Values estimated by a neural network for known or invented materials (not calculations).

compound  space group  functional  refractive index at 589 nm (across c)
LiNbO3  R-3c  ML-r2SCAN shifted to the HSE06 gap  2.38